RuAl(110) on Ta-ended TaN(10−11) (tungsten carbide structure) was studied in ML-r2SCAN+rVV10 (remark: this method failed a lab check), where its ideal work of separation equals 4.44 J/m2. Within ML-r2SCAN+rVV10 with HSE06 band edges, 1L Sb₂Te₃/TiN(100) (remark: this method failed a lab check) is found to have a Schottky barrier to the conduction band of -0.45 eV.